Estimates for ideal, clean interfaces

Within estimated r2SCAN+rVV10, P63/mmc Ti2GaC(0001) on P6/mmm CoSn(0001) is found to have a work of separation W_sep of 4.93 J/m².
RbSmS₂(0001) on top of SrMg₂N₂(0001) was studied in estimated r2SCAN+rVV10, where its work of separation W_sep equals 0.21 J/m².
R-3 TiNb3O6(10-11) on Fm-3m MgSe(100) was studied in estimated r2SCAN+rVV10, where its work of separation W_sep equals 0.99 J/m².
KGa₃(112) on top of Cu₂CdSnTe₄(001) was studied in estimated r2SCAN+rVV10, where its work of separation W_sep equals 0.83 J/m².
Within estimated r2SCAN+rVV10, ScAlO₃(100) on top of ferroelectric orthorhombic HfO₂(100) is found to have a work of separation W_sep of 2.46 J/m².
Sn(110) on top of TaNi₃(001) was studied in estimated r2SCAN+rVV10, where its work of separation W_sep equals 2.97 J/m².
ZrTe₂(0001) on top of TlBiS₂(0001) was studied in estimated r2SCAN+rVV10 (remark: this method failed a lab check: work of separation), where its work of separation W_sep equals 0.3 J/m².
Ru₂B₃(101̄0) on top of AgCoO₂(101̄0) was studied in estimated r2SCAN+rVV10 (remark: this method failed a lab check: work of separation), where its work of separation W_sep equals 3.24 J/m².
MnGa(001) on top of CuAl(101̄) was studied in estimated r2SCAN+rVV10, where its work of separation W_sep equals 3.22 J/m².
Within estimated r2SCAN+rVV10, YGe₃(010) on top of YSb(100) is found to have a work of separation W_sep of 1.4 J/m².
CoPt(001) on top of KLaTe₂(011̄2) was studied in estimated r2SCAN+rVV10 (remark: this method failed a lab check: work of separation), where its work of separation W_sep equals 1.58 J/m².
I4/mmm VNi3(001) on P-62m Pd2Ge(10-10) was studied in estimated r2SCAN+rVV10, where its work of separation W_sep equals 4.18 J/m².
the Y(0001)–YVO₄(110) interface was studied in estimated r2SCAN+rVV10 (remark: this method failed a lab check: a work of adhesion's change between two substrates), where its work of separation W_sep equals 2.17 J/m².
Within estimated r2SCAN+rVV10, P4/mmm CoPt(100) on I4/mmm Ca4Bi2O(001) (remark: this method failed a lab check: work of separation) is found to have a work of separation W_sep of 1.87 J/m².
Within estimated r2SCAN+rVV10, V₃Ge(100) on top of YF₃(010) (remark: this method failed a lab check: work of separation) is found to have a work of separation W_sep of 0.69 J/m².
TaAs(001) on top of Bi₂Ru₂O₇(100) was studied in estimated r2SCAN+rVV10, where its work of separation W_sep equals 3.33 J/m².
I4/mcm Ta2Si(112) on P-3m1 Sc2C(10-10) was studied in estimated r2SCAN+rVV10, where its work of separation W_sep equals 2.83 J/m².
Fm-3m Rh2P(100) on Fm-3m MgO(100) was studied in estimated r2SCAN+rVV10 (remark: this method failed a lab check: work of separation), where its work of separation W_sep equals 1.44 J/m².
Within estimated r2SCAN+rVV10, Au(111) on top of Al₅C₃N(0001) (remark: this method failed a lab check: work of separation) is found to have a work of separation W_sep of 1.17 J/m².
Within estimated r2SCAN+rVV10, YAg(111) on top of AcOBr(001) (remark: this method failed a lab check: work of separation) is found to have a work of separation W_sep of 0.41 J/m².
Tc(101̄0) on top of Ta₂Ni(110) was studied in estimated r2SCAN+rVV10, where its work of separation W_sep equals 5.87 J/m².
Within estimated r2SCAN+rVV10, ZrS(001) on top of Ta₄N₅(001) is found to have a work of separation W_sep of 1.21 J/m².
Imma BaAg2(112) on Pnnm RuSb2(010) was studied in estimated r2SCAN+rVV10 (remark: this method failed a lab check: work of separation), where its work of separation W_sep equals 1.38 J/m².
Within estimated r2SCAN+rVV10, Mo₃Ga(111) on top of Tm(0001) is found to have a work of separation W_sep of 3.81 J/m².